{"compound": "SrNi2", "space_group": "I41/amd", "method": "ML-r2SCAN meta-GGA", "R at λ = 633 nm [%]": 53.3}
{"compound": "SrPt2InGe", "space_group": "P4/nmm", "method": "ML-r2SCAN meta-GGA", "R at λ = 633 nm [%]": 63.1}
{"compound": "LaMg3Cu4Pd4", "space_group": "R-3m", "method": "ML-r2SCAN meta-GGA", "R at λ = 633 nm [%]": 65.6}
{"compound": "ScCaInZn", "space_group": "P4mm", "method": "ML-r2SCAN meta-GGA", "R at λ = 633 nm [%]": 53.1}